Surrogate-model predictions

film of cubic Nb3Sn(111) on fluorite-type PtIn2(111) | estimated r2SCAN+rVV10 | ideal work of separation 2.9 J m-2
film of cubic ZnSe(100) on monoclinic ZnAs2(100) | estimated r2SCAN+rVV10 | ideal work of separation 0.6 J m-2
film of fcc Pt(110) on rhombohedral HgIn(01-12) | estimated r2SCAN+rVV10 | ideal work of separation 3.4 J m-2
film of tetragonal Ta2Ni(110) on rock-salt ThSe(100) | estimated r2SCAN+rVV10 | ideal work of separation 3 J m-2
film of cubic Rb2Se(110) on cubic GaP(110) | estimated r2SCAN+rVV10 | ideal work of separation 0.6 J m-2
P63/mmc Dy(0001) on P63/mmc GaSe(0001) | estimated r2SCAN+rVV10 (remark: this method failed a lab check: work of separation) | ideal work of separation 1.5 J m-2
film of monoclinic Te2O5(001) on trigonal SrSb2O6(11-20) | estimated r2SCAN+rVV10 | ideal work of separation 1.5 J m-2
film of hexagonal MnSb(10-10) on C15 YNi2(110) | estimated r2SCAN+rVV10 | ideal work of separation 2.7 J m-2
film of orthorhombic YGe3(021) on zinc-blende BeTe(110) | estimated r2SCAN+rVV10 (remark: this method failed a lab check: work of separation) | ideal work of separation 0.8 J m-2
interface between TiN(001) and YTaO4(−111) (M′-fergusonite type) | estimated r2SCAN+rVV10 (remark: this method failed a lab check: a work of adhesion's change between two substrates) | ideal work of separation 1.1 J m-2
interface between Zn(0001) and NbSi2(11−21) (C40 type) | estimated r2SCAN+rVV10 (remark: this method has passed no lab check, and failed one on pairs that react) | ideal work of separation 2.2 J m-2
Fm-3m Rh(111) on I41/amd YSi2(001) | estimated r2SCAN+rVV10 | ideal work of separation 4.4 J m-2
film of hexagonal LiO(0001) on tetragonal Ba4Sb2O(001) | estimated r2SCAN+rVV10 | ideal work of separation 1.5 J m-2
film of cubic ScF3(110) on rhombohedral NaInS2(10-14) | estimated r2SCAN+rVV10 | ideal work of separation 0.5 J m-2
film of orthorhombic MoP2(111) on hexagonal Be(0001) | estimated r2SCAN+rVV10 | ideal work of separation 2.5 J m-2
film of rhombohedral LaCuO3(01-12) on tetragonal Cu2ZnSiTe4(001) | estimated r2SCAN+rVV10 (remark: this method failed a lab check: work of separation) | ideal work of separation 1.1 J m-2
Fm-3m K2S(110) on I41/amd TiO2(112) | estimated r2SCAN+rVV10 | ideal work of separation 0.5 J m-2
P42/mnm GeO2(110) on Pnnm FeSe2(001) | estimated r2SCAN+rVV10 | ideal work of separation 0.4 J m-2
film of tetragonal Ba2SnO4(001) on trigonal SrMg2Bi2(0001) | estimated r2SCAN+rVV10 | ideal work of separation 1 J m-2
film of tetragonal BaCu2O2(100) on M'-GdTaO4(001) | estimated r2SCAN+rVV10 | ideal work of separation 1.2 J m-2
interface between W(110) and TiB(101) (FeB type) | estimated r2SCAN+rVV10 (remark: this method has passed no lab check, and failed one on pairs that react) | ideal work of separation 4.4 J m-2
film of cubic ThN(100) on hexagonal Ru(0001) | estimated r2SCAN+rVV10 | ideal work of separation 3 J m-2
interface between Tl(0001) and Nb2C(01−12) (anti-CdI2 type) | estimated r2SCAN+rVV10 (remark: this method has passed no lab check, and failed one on pairs that react) | ideal work of separation 1.9 J m-2
film of orthorhombic Pd3B(110) on monoclinic CaGa4O7(20-1) | estimated r2SCAN+rVV10 (remark: this method failed a lab check: work of separation) | ideal work of separation 1.3 J m-2